Estimates, from a fitted model

Columns: ML-estimated static dielectric constant; ML-estimated enthalpy of formation from the elements [eV atom⁻¹]
CoScO3 = 16 -2.59
CaH0.2F1.8 = 7.6 -3.92
Ca0.63Sr0.37MnO3 = 37 -2.56
I41/amd Fe0.98La0.02PO4 = 11 -2.22
Cr2NbLa4KO15 = 14 -2.99
CaTi2PbO6 = 410 -2.98
WCrCl3O2 = 7.0 -1.63
BiLaTa2HfO10 = 74 -3.06
TaMnLuO6 = 22 -2.98
PbTi0.11Sn0.89O3 = 90 -1.71
Ho0.3Dy0.7MnO3 (P6_3cm, #185) = 17 -3.03
RbBr0.25Cl0.75 = 4.8 -2.19
Gd0.95Ce0.05FeO3 = 30 -2.84
LiGeTmO4 = 10 -2.85
FeH3Cl6 = 5.9 -0.86
Be0.95Zn0.05O = 7.5 -3.06
FeSc2Se4 = 14 -1.45
LaCo0.8Ni0.2O3 = 24 -2.58
Ni4KB3O9 = 7.1 -1.97
Ni0.258Fe2.322Al0.25O4 = 18 -1.84
GdTiSbMoO9 = 17 -2.58
YYbP3N3O6 = 9 -2.51
LiMg0.8Ca0.2PSe4 = 10 -0.89
Ga2Y2Ba4CO12 = 15 -3.05
Hf2.99Ti0.01SnO8 = 19 -3.37
ScGaO3 = 15 -3.11
TaPrS4 = 23 -1.64
Ba5Sb2Ta2O15 = 21 -2.93
Co5AgS8 = 14 -0.48
Bi0.64Nd0.36VO4 = 26 -2.38
Nd2MnNiO6 = 18 -2.81
CuBaH3ClO3 = 8 -1.62